Surrogate-model predictions

When migration of interstitial Be in SiGe in F-43m (ordered zinc-blende, charge 0) is calculated with ML-r2SCAN, the kinetic barrier to long-range diffusion is 0.68 eV.

When Co on interstitial sites with charge +3 in ZrO2 in P42/nmc (tetragonal) is calculated with ML-predicted r2SCAN, the migration enthalpy is 2.64 eV.

When the +1 state of interstitially diffusing Mn in SnO2 (rutile) is calculated with estimated r2SCAN, the energy barrier for diffusion (excluding formation) is 0.45 eV.

We ran ML-predicted r2SCAN on interstitially diffusing B in charge state -1 in zinc-blende GaSb and found that its migration barrier is 0.72 eV.

We ran ML-predicted r2SCAN on interstitial Sb, q = -1 in rhombohedral YOF and found that its activation energy for migration is 1.22 eV.

We ran ML-HSE06 on Co_Si bound to a nearest-neighbour Si vacancy [+2] in SiC (4H) and found that its migration energy is 5.17 eV.

We ran ML-predicted r2SCAN on Y on interstitial sites [+3] in Al2O3 (θ-phase) and found that its hopping barrier for long-range diffusion is 1.32 eV.

When Hf on the Zn site paired with a Zn vacancy in the -2 charge state in ZnTe in F-43m (zinc-blende) is calculated with ML-predicted HSE06, the rate-limiting migration barrier is 1.66 eV.

When Ge on interstitial sites, q = +2 in ZnS in F-43m (zinc-blende) is calculated with ML-HSE06, the long-range migration barrier is 1.06 eV.

We ran ML-r2SCAN on interstitially diffusing Co in the 0 charge state in BN in F-43m (zinc-blende) and found that its kinetic barrier to long-range diffusion is 0.95 eV.

When Ti(i)^+1 in SnO (tetragonal) is calculated with surrogate HSE06, the diffusion barrier is 1.08 eV.

We ran ML-predicted HSE06 on interstitial Pd atoms carrying total charge +1 in bixbyite Sc2O3 and found that its migration barrier is 1.29 eV.